P42/nmc Zn3P2(001) on F-43m TiPtGe(100)
functional: ML-r2SCAN+rVV10 with HSE06 band edges
valence band offset Ev(Zn3P2) − Ev(TiPtGe): 0.07 eV

Ti4ThC5 in R-3m
functional: ML-revTPSS
estimated band gap: 0.00 eV

cadmium platinum fluoride (CdPtF6) in P-421c, #114
functional: ML-HSE06
ε∞: 2.58

Ca3Pd2In3 intermetallic in P-62m, #189, (21-30) surface
functional: an ML model of the study of adsorption in HSE06 (starting from r2SCAN's structures)
oxygen adsorption energy calculated with the HSE06 hybrid functional: -1.15 eV

sodium gallium phosphide (Na6GaP3) in P-1, #2, v(P)
functional: ML-HSE06
remark: further charges may be stable
acceptor ionization energy (-/0): 1.68 eV

Fr2Ga14Ge7Te15 in C2/m, #12, v(Te)×, Te-rich
functional: ML-r2SCAN+rVV10
formation enthalpy: 2.11 eV

Cu3O2(AsF6) in C2/m, #12
functional: ML-r2SCAN+U
plasma frequency ωp: 0.50 eV

strontium yttrium scandium telluride (SrYScTe4) in P2/m, #10
functional: ML-r2SCAN+rVV10
remark: without LO-TO splitting
highest phonon wavenumber at q = 0 (without LO–TO splitting): 223 cm⁻¹